Note: every value here is a machine-learned estimate of the named method's result; none was calculated or measured. Some random noise has been added.

Entry for Ca on Ga's site next to Si on Sb's site in zinc-blende GaSb (F-43m): surrogate HSE06 complex binding energy (> 0 is attractive) for neutral pair from neutral constituents = 0.5 eV.
With the surrogate HSE06 functional, the binding energy Eb for neutral pair from neutral constituents (energy cost of separating the pair) for substitutional W on the Al site complexed with the B interstitial (W_Al–B_i) in θ-Al2O3 works out to about 2.4 eV.
The surrogate HSE06 number for the association energy for neutral pair from neutral constituents (positive = bound) of Se on N's site next to interstitial Pt in h-BN (P63/mmc) is 2.1 eV.
Result for a Bi substitutional on O complexed with B in an interstitial position in cuprite (Cu2O), surrogate HSE06 level, binding energy (neutral defects, > 0 is attractive): 0.69 eV.
We report the surrogate HSE06 binding energy (positive if they attract) (between neutral defects) for a defect pair of H in an interstitial position and an Ag-for-Si substitution in β-Si3N4 as 4.2 eV.
The entry for a pair made of N on the O site and As on the Be site in wurtzite BeO records the surrogate HSE06 E_b for neutral pair from neutral constituents (energy released on pairing) as 8.3 eV.
If surrogate HSE06 is used for a pair made of a native Hf interstitial and a native O interstitial in monoclinic HfO₂, the resulting complex binding energy (neutral pair from neutral constituents, isolated defects minus complex) is 5.4 eV.
Surrogate HSE06 | the nearest-neighbour pair of one Sb atom in place of a host Se atom and S on the Se sublattice in monolayer WSe₂ | neutral binding energy (referenced to the two isolated neutral defects, positive if pairing is favoured) | 0.7 eV
Next is a complex of a Co interstitial defect and substitutional Pt on the Ce site (Co_i–Pt_Ce) in ceria (ceric oxide) (Fm-3m), where surrogate HSE06 puts the Eb for neutral pair from neutral constituents (> 0 is attractive) at 2.99 eV.
The defect-pair binding energy (all species neutral, positive for attraction) obtained with surrogate HSE06 for the first-neighbour pair formed by the P-on-Se substitution and N occupying one Se site in monolayer MoSe₂ is 1.0 eV.
The table lists the surrogate HSE06 binding energy (positive if they attract) (between neutral defects) for the F_O-Ge_Si associate in tetragonal zirconium(IV) silicate (I41/amd) as 0.9 eV.
The table lists the surrogate HSE06 complex binding energy (neutral pair from neutral constituents, energy released on pairing) for the complex formed by a vacancy on the B sublattice and vanadium at an interstitial site in hexagonal boron nitride as 8.9 eV.
